Machine-learning estimates, not calculations

ordered Hf0.5Zr0.5O2 in Pc, iron–lithium defect pair (Fe_i–Li_Zr), long-range-ordered alloy by ML-HSE06 (remark: shallow levels aren't counted) => (+1/0) charge transition level above the VBM 1.6 eV
gallium antimonide in F-43m, vacancy-assisted diffusion of substitutional tantalum on gallium sites, zinc-blende, -2 charge state by ML-predicted r2SCAN => migration barrier 1.82 eV
IGZO in P2/m, vacancy–calcium defect pair (V_In–Ca_Ga), long-range-ordered alloy by ML-HSE06 (remark: shallow levels aren't counted) => (+1/0) charge transition level below the CBM 2.47 eV
magnesium oxide in Fm-3m, antimony–arsenic defect pair (Sb_Mg–As_O) by estimated HSE06 => pair binding energy ((As_O–Sb_Mg) (q = -2) formed from As_O (q = -1) + Sb_Mg (q = -1), isolated defects minus complex) 0.61 eV
wurtzite gallium nitride in P63mc, vacancy–hafnium defect pair (V_N–Hf_Ga) by estimated HSE06 => pair binding energy (neutral defects, isolated defects minus complex) 1.17 eV
4H-silicon carbide in P63mc, beryllium–oxygen defect pair (Be_i–O_C) by estimated HSE06 (remark: shallow levels aren't counted) => (+2/+1) charge transition level above the VBM 2.01 eV
alpha-Al2O3 in R-3c, C on Al's site next to Mn on Al's site by ML-predicted HSE06 (remark: shallow levels aren't counted) => (0/-1) charge transition level above the VBM 4.91 eV
cubic BAs in F-43m, La on B's site next to P on B's site by surrogate HSE06 => pair binding energy (EF at midgap, isolated defects minus complex) 0.09 eV
wurtzite aluminum nitride in P63mc, chromium–chlorine defect pair (Cr_i–Cl_N) by ML-estimated HSE06 (remark: shallow levels aren't counted) => (0/-1) charge transition level above the VBM 5.44 eV
rutile germania in P42/mnm, zinc–sodium defect pair (Zn_Ge–Na_Ge) by estimated HSE06 => pair binding energy ((Na_Ge–Zn_Ge) (q = -3) formed from Na_Ge (q = -1) + Zn_Ge (q = -2), isolated defects minus complex) 0.03 eV
aluminum arsenide in F-43m, tungsten interstitial migration, zinc-blende, +1 charge state by ML-r2SCAN => migration barrier 1.47 eV
cadmium telluride in F-43m, beryllium interstitial migration, zinc-blende, neutral by ML-HSE06 => migration barrier 0.67 eV